Formula & Method & Remark & Result \\
\hline
junction between CdS$_{0.1875}$Se$_{0.8125}$ and AlAs$_{0.3125}$Sb$_{0.6875}$ (substrate: InP(001)) & ML-HSE06 + spin-orbit coupling & this method failed a lab check & conduction band offset (AlAs$_{0.3125}$Sb$_{0.6875}$ relative to CdS$_{0.1875}$Se$_{0.8125}$) 1.1 eV \\
junction between In$_{0.625}$Ga$_{0.375}$As$_{0.6875}$P$_{0.3125}$ and In$_{0.6875}$Al$_{0.3125}$As$_{0.1875}$P$_{0.8125}$ (substrate: InP(001)) & ML-HSE06 + spin-orbit coupling & this method failed a lab check & conduction band offset (In$_{0.6875}$Al$_{0.3125}$As$_{0.1875}$P$_{0.8125}$ relative to In$_{0.625}$Ga$_{0.375}$As$_{0.6875}$P$_{0.3125}$) 0.6 eV \\
junction between In$_{0.4375}$Ga$_{0.5625}$As$_{0.25}$P$_{0.75}$ and In$_{0.5}$Al$_{0.5}$As (substrate: InP(001)) & ML-HSE06 + spin-orbit coupling & this method failed a lab check & conduction band offset (In$_{0.5}$Al$_{0.5}$As relative to In$_{0.4375}$Ga$_{0.5625}$As$_{0.25}$P$_{0.75}$) 0.1 eV \\
junction between InAs$_{0.9375}$Sb$_{0.0625}$ and In$_{0.8125}$Al$_{0.1875}$As$_{0.6875}$Sb$_{0.3125}$ (substrate: InAs(001)) & ML-HSE06 + spin-orbit coupling & this method failed a lab check & conduction band offset (In$_{0.8125}$Al$_{0.1875}$As$_{0.6875}$Sb$_{0.3125}$ relative to InAs$_{0.9375}$Sb$_{0.0625}$) 0.4 eV \\